At the ML-HSE06 + SOC level, AlAs1−xPx (x = 0.375)/AlxGa1−xAs (x = 0.4375) on a (110) GaAs substrate (remark: this method failed a lab check) shows a hole barrier from the first layer into the second of -0.46 eV.
According to ML-HSE06 + SOC, ZnO/AlxGa1−xN (x = 0.1875) on a (10−10) GaN substrate (remark: this method failed a lab check) has a hole barrier from the first layer into the second of 0.18 eV.
At the ML-HSE06 + SOC level, Hg0.0625Zn0.1875Mg0.75S0.625Te0.375/ZnSe0.3125Te0.6875 on Zn0.8125Mg0.1875Te(001) (remark: this method failed a lab check) shows a hole barrier from the first layer into the second of -0.66 eV.
According to ML-HSE06 + SOC, InP/CdxMg1−xS (x = 0.875) on a (110) Ge substrate (remark: this method failed a lab check) has a hole barrier from the first layer into the second of 1.17 eV.
According to ML-HSE06 + SOC, ZnxCd1−xSe (x = 0.25)/MgSe1−xTex (x = 0.5) on a (110) InP substrate (remark: this method failed a lab check) has a hole barrier from the first layer into the second of -0.07 eV.
At the ML-HSE06 + SOC level, Al0.3125Ga0.6875P0.6875Sb0.3125/InxAl1−xAs (x = 0.125) on a (001) InP substrate (remark: this method failed a lab check) shows a hole barrier from the first layer into the second of 0.51 eV.
At the ML-HSE06 + SOC level, Ge1−xSnx (x = 0.125)/ZnS1−xTex (x = 0.5625) on a (001) Zn0.75Cd0.25Se substrate (remark: this method failed a lab check) shows a hole barrier from the first layer into the second of 1.11 eV.
At the ML-HSE06 + SOC level, Cd0.25Mg0.75Se0.6875Te0.3125/AlxGa1−xSb (x = 0.0625) on a (001) GaSb substrate (remark: this method failed a lab check) shows a hole barrier from the first layer into the second of -1.63 eV.
At the ML-HSE06 + SOC level, In0.25Al0.1875Ga0.5625As/GaAs on a (110) In0.125Al0.875P substrate (remark: this method failed a lab check) shows a hole barrier from the first layer into the second of 0.03 eV.
According to ML-HSE06 + SOC, Al0.8125Ga0.1875As0.875P0.125/AlAs1−xPx (x = 0.25) on a (110) GaAs0.375P0.625 substrate (remark: this method failed a lab check) has a hole barrier from the first layer into the second of 0.20 eV.
According to ML-HSE06 + SOC, In0.1875Al0.625Ga0.1875As/InxAl1−xAs (x = 0.3125) on a (001) InP substrate (remark: this method failed a lab check) has a hole barrier from the first layer into the second of 0.07 eV.
According to ML-HSE06 + SOC, InxAl1−xP (x = 0.3125)/Ge on a (001) Ge substrate (remark: this method failed a lab check) has a hole barrier from the first layer into the second of -1.34 eV.
At the ML-HSE06 + SOC level, In0.1875Al0.8125As0.6875P0.3125/InxGa1−xP (x = 0.5625) on a (001) In0.175Ga0.825As substrate (remark: this method failed a lab check) shows a hole barrier from the first layer into the second of -0.09 eV.
According to ML-HSE06 + SOC, Ge/InxAl1−xP (x = 0.625) on a (001) GaAs substrate (remark: this method failed a lab check) has a hole barrier from the first layer into the second of 1.14 eV.
At the ML-HSE06 + SOC level, In0.0625Al0.75Ga0.1875Sb/HgxZn1−xTe (x = 0.1875) on a (001) Al0.5Ga0.5Sb substrate (remark: this method failed a lab check) shows a hole barrier from the first layer into the second of 0.29 eV.
According to ML-HSE06 + SOC, In0.5Ga0.5As0.5625P0.4375/GaAs1−xSbx (x = 0.3125) on a (001) GaAs substrate (remark: this method failed a lab check) has a hole barrier from the first layer into the second of -0.54 eV.
At the ML-HSE06 + SOC level, In0.3125Al0.3125Ga0.375As0.3125Sb0.6875/AlxGa1−xSb (x = 0.1875) on a (001) InAs substrate (remark: this method failed a lab check) shows a hole barrier from the first layer into the second of -0.18 eV.
According to ML-HSE06 + SOC, In0.4375Al0.5625As0.375Sb0.625/MgSe1−xTex (x = 0.125) on a (001) In0.6875Ga0.3125As substrate (remark: this method failed a lab check) has a hole barrier from the first layer into the second of 1.88 eV.
According to ML-HSE06 + SOC, AlxGa1−xAs (x = 0.25)/GaAs1−xPx (x = 0.875) on a (001) In0.0625Ga0.9375P substrate (remark: this method failed a lab check) has a hole barrier from the first layer into the second of 0.46 eV.
At the ML-HSE06 + SOC level, InxAl1−xSb (x = 0.125)/InxAl1−xAs (x = 0.375) on a (001) InAs substrate (remark: this method failed a lab check) shows a hole barrier from the first layer into the second of 0.46 eV.
At the ML-HSE06 + SOC level, GaAs0.3125Sb0.6875/Al0.5Ga0.5As0.25Sb0.75 on InP(001) (remark: this method failed a lab check) shows a hole barrier from the first layer into the second of 0.15 eV.
At the ML-HSE06 + SOC level, InAs/GaP1−xSbx (x = 0.8125) on a (001) GaAs substrate (remark: this method failed a lab check) shows a hole barrier from the first layer into the second of -0.54 eV.
According to ML-HSE06 + SOC, AlAs1−xPx (x = 0.125)/MgS1−xSex (x = 0.3125) on a (110) GaAs substrate (remark: this method failed a lab check) has a hole barrier from the first layer into the second of 1.87 eV.
According to ML-HSE06 + SOC, Si1−xGex (x = 0.90625)/In0.5Ga0.5As0.875P0.125 on a (001) InP substrate (remark: this method failed a lab check) has a hole barrier from the first layer into the second of 0.64 eV.